Estimates, from a fitted model

For each compound: ML-estimated band gap energy [electronvolts]; ML-estimated Debye characteristic temperature [K]; ML-estimated polycrystalline bulk modulus [gigapascals]
Pb0.98Sr0.02Te (#225): 0.34, 168, 40.9
CdS0.22Te0.78: 1.46, 164, 46.0
Y3.2Yb0.8N2S3: 2.16, 335, 87
Pb0.84Sn0.16S: 0.72, 202, 47.3
Na2Gd2Ge2Se5S: 1.94, 211, 37.1
NaCaAlCs2H8: 4.23, 299, 23.3
SbTeI0.8Br0.2: 1.18, 140, 22.6
CuAl0.7As0.3Te2: 1.02, 217, 44.9